Approximate values from a learned model (not calculations)

## orthorhombic Sb2S3 (100) with a hexagonal Be (0001) overlayer
ML-r2SCAN+rVV10 with HSE06 band edges results
remark: this method failed a lab check
electron barrier: 0.7 eV

## P63/mmc Ta2GaC(0001) on Fm-3m GeTe(100)
ML-r2SCAN+rVV10 with HSE06 band edges results
remark: this method failed a lab check
electron barrier: 0.2 eV

## Cmce Ga(111) on I-42d CdSiAs2(110)
ML-r2SCAN+rVV10 with HSE06 band edges results
remark: this method failed a lab check
electron barrier: 0.8 eV

## palmierite-type Ba3V2O8 (0001) with a fcc Rh (100) overlayer, coincidence cell 3
ML-r2SCAN+rVV10 with HSE06 band edges results
remark: this method failed a lab check
electron barrier: 1.6 eV

## Pm-3m LiTl(100) on F-43m InP(110)
ML-r2SCAN+rVV10 with HSE06 band edges results
remark: this method failed a lab check
electron barrier: 0.3 eV

## orthorhombic Al2TiO5 (010) with a tetragonal MoO2 (101) overlayer
ML-r2SCAN+rVV10 with HSE06 band edges results
remark: this method failed a lab check
electron barrier: 0.8 eV

## cubic Ba2MgWO6 (100) with a fcc Pb (100) overlayer, coincidence cell 2
ML-r2SCAN+rVV10 with HSE06 band edges results
remark: this method failed a lab check
electron barrier: 0.7 eV

## rhombohedral CuAlO2 (11-20) with a monoclinic HfTe3 (001) overlayer
ML-r2SCAN+rVV10 with HSE06 band edges results
remark: this method failed a lab check
electron barrier: 2.8 eV

## P6/mmm TaB2(10-12) on Pnma GdGaO3(001)
ML-r2SCAN+rVV10 with HSE06 band edges results
remark: this method failed a lab check; 4f levels left out
electron barrier: 2.2 eV

## tetragonal InGaSb2 (100) [zincblende (110)] with a tetragonal TaTe4 (100) overlayer
ML-r2SCAN+rVV10 with HSE06 band edges results
remark: this method failed a lab check
electron barrier: 0.2 eV

## orthorhombic BaSi2O5 (100) with a fcc Pt (110) overlayer
ML-r2SCAN+rVV10 with HSE06 band edges results
remark: this method failed a lab check
electron barrier: 2.9 eV

## trigonal Ge2As2Te5 (0001) with a cubic HfC (100) overlayer
ML-r2SCAN+rVV10 with HSE06 band edges results
remark: this method failed a lab check
electron barrier: 0.0 eV

## orthorhombic Sb2S3 (100) with a cubic Ir (110) overlayer
ML-r2SCAN+rVV10 with HSE06 band edges results
remark: this method failed a lab check
electron barrier: 1.0 eV

## pyrochlore La2Zr2O7 (110) with a bcc V (110) overlayer
ML-r2SCAN+rVV10 with HSE06 band edges results
remark: this method failed a lab check
electron barrier: 1.4 eV

## rhombohedral Sr2NBr (10-14) with a tetragonal Mo3B2 (100) overlayer
ML-r2SCAN+rVV10 with HSE06 band edges results
remark: this method failed a lab check
electron barrier: 0.8 eV

## cubic Cs2SnCl6 (111) with a tetragonal MoO2 (001) overlayer
ML-r2SCAN+rVV10 with HSE06 band edges results
remark: this method failed a lab check
electron barrier: 0.2 eV

## rhombohedral BaSnF6 (10-10) with an orthorhombic YGe (001) overlayer
ML-r2SCAN+rVV10 with HSE06 band edges results
remark: this method failed a lab check
electron barrier: 0.5 eV

## Pa-3 CuS2(100) on P21/c As2S3(010)
ML-r2SCAN+rVV10 with HSE06 band edges results
remark: this method failed a lab check
electron barrier: 1.6 eV

## tetragonal Sr2TiO4 (001) with a cubic Pd3Sn (100) overlayer
ML-r2SCAN+rVV10 with HSE06 band edges results
remark: this method failed a lab check
electron barrier: 1.2 eV

## Pm-3m Ba3SnO(111) on R-3m NaTlO2(10-14)
ML-r2SCAN+rVV10 with HSE06 band edges results
remark: this method failed a lab check
electron barrier: -0.5 eV

## Pm-3m TmAu(110) on P41212 SiO2(101)
ML-r2SCAN+rVV10 with HSE06 band edges results
remark: this method failed a lab check; 4f levels left out
electron barrier: 2.4 eV

## tetragonal LaCuOSe (102) with a tetragonal Y2BiO2 (001) overlayer
ML-r2SCAN+rVV10 with HSE06 band edges results
remark: this method failed a lab check
electron barrier: 1.0 eV

## pyrochlore Gd2Ti2O7 (110) with a C49 ZrSi2 (021) overlayer
ML-r2SCAN+rVV10 with HSE06 band edges results
remark: this method failed a lab check; 4f levels left out
electron barrier: 0.6 eV

## Pm-3m NdCd(111) on R3m ZrCl2(0001)
ML-r2SCAN+rVV10 with HSE06 band edges results
remark: this method failed a lab check; 4f levels left out
electron barrier: 0.4 eV